Compound, Symmetry, System, Theory, Remark, Result
Ta₅B₆(010) [Cmmm] with a CoS₂(100) [Pa3̄] overlayer, -, -, ML-r2SCAN+rVV10, this method failed a lab check, work of separation 2.89 J/m²
Pt₃Sn(111) on γ-LiAlO2-structured LiAlO₂(100), -, -, ML-r2SCAN+rVV10 with HSE06 band edges, -, electron barrier 3.02 eV
Ag2ZrSeS2, C2/m, S on Zr's site, ML-r2SCAN+rVV10 with HSE06 band edges, further charges may be stable, transition level above valence band (0/-1) 0.75 eV
"BaTiO₃/SrZr₀.₂₅Sn₀.₇₅O₃, strained to BaSnO₃ (001)", -, -, an ML model of a dielectric-dependent hybrid with spin–orbit coupling, this method failed a lab check, hole barrier from the first layer into the second 0.91 eV
film of CaSe(100) [Fm3̄m] on Mg₂Ge(111) [Fm3̄m], -, -, ML-r2SCAN+rVV10 with HSE06 band edges, -, valence offset (film less substrate) -2.16 eV
TiV2C, Cmcm, -, ML-r2SCAN meta-GGA, -, shear modulus 123 GPa
Ti₄Fe₈Ag₂O₂₁, Pmmn, -, ML-r2SCAN+U+rVV10, -, static dielectric constant 21.2
InF₃(101̄4) [R3̄c] with a Cu₃TaS₄(110) [P4̄3m] overlayer, -, -, ML-r2SCAN+rVV10, this method failed a lab check, work of separation 1.01 J/m²
non-crystalline Al₀.₅₈Mg₀.₄₂O₁.₀₀₃N₀.₁₉₁, -, -, ML-r2SCAN meta-GGA, a learned potential made the glass, estimated gap with tail states 2.91 eV
ZrBi/4H-SiC(0001) Schottky junction, -, -, ML-r2SCAN with HSE06 band edges, this method failed a lab check, electron barrier 1.19 eV
ordered Cs₁.₅Rb₀.₅WSe₂S₂, Pnma, -, ML-r2SCAN and r2SCAN+rVV10, -, electronic permittivity 4.14
Ti₆Hg₂O₃(112̄0), P3̄m1, -, ML-r2SCAN meta-GGA, -, work function 3.66 eV
I4/m Hf5Te4(110) on F-43m GaAs(110), -, -, ML-r2SCAN+rVV10 with HSE06 band edges, this method failed a lab check, electron barrier 0.72 eV
La₂SiO₄(001), I4/mmm, -, ML-r2SCAN meta-GGA, -, work function 2.34 eV
CuZn₂US₄, I4̄2m, vacant Cu site (Va_Cu), ML-HSE06 hybrid DFT, further charges may be stable, transition level above valence band (0/-1) 0.15 eV
Li(110) on N-ended TaN(101̄2) (tungsten carbide type), -, -, ML-r2SCAN+rVV10, this method failed a lab check, work of separation 2.39 J/m²